Estimates, from a fitted model

Table. ML-estimated κ_L [W/(m K)].
PbP4Se7: 0.8
Sr5Sn2Sb6: 1.0
YbMg2As2: 4.0
Ta0.81Co0.9Mn0.1Sb [F-43m]: 2.8
SrAs2Al2: 9
CaNdO3: 2.9
ZrCo0.91Ir0.09Sb: 10
Ca5In2Ge6: 1.8
Nb2CuAsS10: 2.9
Ag3AsZn4: 1.0
SrSiMn: 4.8
Ca0.98Fe3.88Ru0.12Sb12.08: 1.6
CeSn3P3: 2.5
K3Nb2Br9: 0.75
CdAg2SnSe4 [I-4]: 0.50
Zr0.9Sc0.1CoSb: 9
Er(CuP)2: 3.8
MgSnAs2: 9
Cu0.01Bi2Te2.97Se0.03: 0.9
Sm0.89Ru3.25Co0.75Sb12.02: 1.4
ZnTi(PtSb)2: 3.6
Lu2TiTe: 5.4
Ba0.92Ru2.4Fe1.6Sb12.04: 1.8
FeSb2Se: 2.9
SnScTe3: 1.4
PbO0.4Se0.6: 1.2
Ta0.81Co0.25Ru0.75Sb: 3.4
AsCuS2 [R3m]: 2.5
Co0.995Nb0.005S [Fm-3m]: 14
Sr0.94Co3.2Fe0.8Sb12.08 [Im-3]: 1.8
Fe0.1Co0.9As2: 10
FeMoP: 15